Task: estimate the ML-DFT (r2SCAN) result for intermetallic Nb13Co2Cu4Ru10 [Fmmm, #69].
Answer: ω_p 2.8 eV

Q: What does ML-DFT (r2SCAN) give for La4N3S [R-3m]?
A: The ω_p is 3.0 eV.